Rough figures, taken from calculations and perturbed at random.

The approximate r2SCAN association energy for (Mg_B–v_B)⁻ formed from Mg_B⁻ + v_B⁰ (> 0 is attractive) for the v_B-Mg_B complex in c-boron nitride (remark: Mg_B–v_B can rearrange into a lower defect) is about 0.20 eV.
In this work, the conduction band offset of ThSe2 with respect to CaH2 for Pnma ThSe2(101) on Pnma CaH2(001) at the approximate r2SCAN+rVV10 with HSE06 band edges level is about -2.98 eV.
The short answer is that the approximate HSE06 E_m (3D) for interstitial S diffusion in BAs (boron arsenide) (#216, zinc-blende, charge state 0) is 0.9 eV.
This section concerns interstitial bromine at the interface of silicon grown on (001)-oriented Si0.75Ge0.25 (sheet concentration of 1.66×10¹⁴ atoms/cm²) (remark: the alloy is an ordered stand-in), whose ΔE_seg (bulk Si → interface) in approximate HSE06 is 0.0 eV.
We consider the H_i-Sn_Si complex in α-quartz silica (#154), for which the approximate HSE06 association energy for Fermi level at the valence band maximum (> 0 is attractive) is 0.1 eV.
Approximate r2SCAN+rVV10 work of interfacial separation for Pnma Ni2Si(101) on P63/mmc BN(0001) (remark: this method failed a lab check: work of separation): about 0.89 J/m².
The approximate HSE06 value of the metastable (2−/3−) triple acceptor level below the conduction band for the v_Al-Sr_La complex in rhombohedral perovskite lanthanum aluminate is about 4.1 eV.
The table lists the approximate r2SCAN association energy for (Be_Ga–Zn_Ga)²⁻ formed from Be_Ga⁻ + Zn_Ga⁻ (> 0 is attractive) for Be on Ga's site next to Zn on Ga's site in CuAu-I ordered InGaAs2 (P-4m2, an ordered alloy) as -0.3 eV.
Next is the Nb–vacancy pair moving on the Ag sublattice in Ag (silver) (#225, fcc), where approximate r2SCAN puts the activation energy of the diffusion coefficient at about 2.0 eV.
The approximate r2SCAN functional places the upper bound on the 3D migration barrier for the Ni–vacancy pair moving on the Be sublattice in BeO (beryllium oxide) (#186, wurtzite, charge state -2, unpaired electrons: 2) at about 1.9 eV.
